# Learned estimates of DFT results for known or invented materials

ML-r2SCAN run on IrVNbTi (F-43m) finished: reflectance at the dip = 56.5 %
ML-r2SCAN run on Ga3PtMg4 (Pmm2) finished: reflectance at the dip = 62.2 %
ML-r2SCAN run on HgNi9Gd3La3O4 (Imma) finished: reflectance at the dip = 42.1 %
ML-r2SCAN run on Nb10Al3In2Sb5 (C2/m) finished: reflectance at the dip = 46.6 %
ML-r2SCAN run on Ni2Zn5La (Immm) finished: reflectance at the dip = 52.9 %
ML-r2SCAN run on ordered BaAu2Ge0.5Si1.5 (P-4m2) finished: reflectance at the dip = 43.6 %
ML-r2SCAN run on Zn2SrP (Cmcm) finished: reflectance at the dip = 34.5 %
ML-r2SCAN run on CeNiAl (P-62m) finished: reflectance at the dip = 50.8 %